Estimates, from a fitted model

For each compound: ML-estimated Debye temperature [K]; ML-estimated point of fusion [kelvin]
Ru2Ni6Fe4N3 | 388 1400
Ir0.2275Rh0.6825Se2 | 249 1300
CeSi2Pt3 | 262 1800
CdBa2Sb2 | 181 1300
S3Si0.08P0.92 | 210 560
B2GeW5 | 404 2600
CuGdP2 (#129) | 314 1500
Co3Ge7 | 404 1100
HgCo | 199 1000
Ca5Ir2 | 220 1200
SrF0.5Cl1.5 | 279 1200
Bi5AlS8 | 199 1100
LuRuSn2 | 245 1600
Te2CS | 147 590
AuGeAl4 | 334 1000
CaIrAs | 253 1700